{"formula": "film of Ru(0001) on LaMg₃(100)", "xc": "ML-r2SCAN+rVV10", "contact potential [eV]": 1.86}
{"formula": "monoclinic Li₂AcH₃CO₆", "sg": "P2₁", "case": "evaluated at temperature T = 300 K", "xc": "ML-r2SCAN meta-GGA", "median lifetime (heat carriers) [ps]": 5.7}
{"formula": "orthorhombic AsGaMo", "sg": "Fdd2", "xc": "ML-r2SCAN meta-GGA", "resistivity times mean free path along best axis [×10⁻¹⁶ Ω m²]": 35.8}
{"formula": "film of TiN(100) on CuInSe₂(110)", "xc": "ML-r2SCAN+rVV10", "interface dipole [eV]": -1.99}